Approximate values: calculated results with some random noise added.

Here the grain boundary segregation free energy for the W(vanadium) alloy at 850 K is given by approximate r2SCAN as -0.05 eV.
The grain boundary segregation free energy obtained with approximate r2SCAN for Au in Ni at 400 K is -0.80 eV.
Going by approximate r2SCAN, the grain boundary segregation free energy for the Ta(Tc) alloy at 600 K should be about -0.2 eV.
For the W(Be) alloy at 800 K, approximate r2SCAN gives the grain boundary segregation free energy as about -1.65 eV.
Within the approximate r2SCAN approximation, the grain boundary segregation free energy for I solute in Ti at 500 K takes the value about -0.45 eV.
Approximate r2SCAN predicts the grain boundary segregation free energy for the Pt(W) alloy at 750 K to be -0.1 eV.
The predicted grain boundary segregation free energy for the Ru(As) alloy at 550 K, using approximate r2SCAN, is -0.93 eV.
Density functional theory with approximate r2SCAN puts the grain boundary segregation free energy for Te in Ag at 800 K at about -0.51 eV.
If you need the grain boundary segregation free energy for the Pd(Au) alloy at 800 K, approximate r2SCAN gives -0.1 eV.
The grain boundary segregation free energy obtained with approximate r2SCAN for Tl in Ag at 900 K is about -0.16 eV.
